Estimates, from a fitted model

Table. ML-estimated ΔH_f [eV/atom].
Al₂HI₇ -0.67
Hf-Sn-Ir-Pt compound Hf₄Sn₄IrPt₆ -0.91
NiH₄(IO)₂ -0.79
La-Ni compound La₂Ni -0.22
DyMo6S8 -0.98
Er-Zn compound ErZn₂ -0.44
Gd₂I₃N -1.71
Sb₁.₈Te₃P₀.₂ -0.11